# Neural-network predictions for materials that may not exist (not simulated directly)

[ML-r2SCAN+rVV10] RbK4CuSb2 (R-3m): energy separation between the two highest valence bands = 0.00 eV
[ML-r2SCAN+rVV10] Cs2K3AgSb2 (R-3m): energy separation between the two highest valence bands = 0.00 eV
[ML-r²SCAN] CsLu(CO3)2 (Amm2): energy separation between the two highest valence bands = 0.17 eV
[ML-r2SCAN+rVV10] K3Cs2SnBi3 (Ibca): energy separation between the two highest valence bands = 0.01 eV
[ML-r²SCAN] ZnH2 (Pbcn): energy separation between the two highest valence bands = 0.18 eV
[ML-r2SCAN+rVV10] C3H9B3I9N3Si3 (R3c): energy separation between the two highest valence bands = 0.01 eV
[ML-r2SCAN+rVV10] Ba4PCl5 (Immm): energy separation between the two highest valence bands = 0.19 eV
[ML-r2SCAN+rVV10] MgSnAsP (Pna21): energy separation between the two highest valence bands = 0.01 eV
[ML-r²SCAN] Rb3Mg2F7 (P1): energy separation between the two highest valence bands = 0.00 eV
[ML-r2SCAN+rVV10] AgSnBrCl2 (C2): energy separation between the two highest valence bands = 0.30 eV
[ML-r²SCAN] BaCdGeO4 (Pbcm): energy separation between the two highest valence bands = 0.00 eV
[ML-r2SCAN+rVV10] Pr2ScBr9 (P63/m): energy separation between the two highest valence bands = 0.01 eV
[ML-r²SCAN] SrLaLiSe3 (Pnma): energy separation between the two highest valence bands = 0.00 eV
[ML-r2SCAN+rVV10] Ba11Nb6BiAuS30 (C2/m): energy separation between the two highest valence bands = 0.01 eV
[ML-r²SCAN] TlIn3Ga4O12 (P3): energy separation between the two highest valence bands = 0.00 eV
[ML-r2SCAN+rVV10] K2Sc2SnSe6 (R-3): energy separation between the two highest valence bands = 0.00 eV